Neural-network predictions for known or invented materials (not first-principles results):

When BaMn2O4(O2)2 in Fddd is calculated with ML-r2SCAN and HSE06, the total IR intensity is 7389 km/mol.

When Ca3CuO4 in Pmmm is calculated with ML-r2SCAN meta-GGA, the total IR intensity is 5116 km/mol.

We ran ML-r2SCAN+rVV10 and r2SCAN on ZnGa2Se3S in P1 and found that its total IR intensity is 1602 km/mol.

We ran ML-r2SCAN+rVV10 and HSE06 on Cs2ThCl6 in Pnma and found that its total IR intensity is 1196 km/mol.

We ran ML-r2SCAN+rVV10 and HSE06 on C13K9MgNO5 in Imma and found that its total IR intensity is 11102 km/mol.

We ran ML-r2SCAN+rVV10 and r2SCAN on LiScGeS3 in P21/m and found that its total IR intensity is 4140 km/mol.

When BaAg2SnSe4 in I222 is calculated with ML-r2SCAN+rVV10 and r2SCAN, the total IR intensity is 1024 km/mol.

We ran ML-r2SCAN meta-GGA on Sr3Ga2P4 in C2/c and found that its total IR intensity is 4498 km/mol.

When Sc2CuB4O10 in P21/c is calculated with ML-r2SCAN and HSE06, the total IR intensity is 17915 km/mol.

When Ga2(HScO3)3 in P63/m is calculated with ML-r2SCAN meta-GGA, the total IR intensity is 14319 km/mol.

When Ni2Rh2O5 in P-3 is calculated with ML-r2SCAN+U and HSE06, the total IR intensity is 4984 km/mol.

When CaSnV2O8 in C2/m is calculated with ML-r2SCAN meta-GGA, the total IR intensity is 10490 km/mol.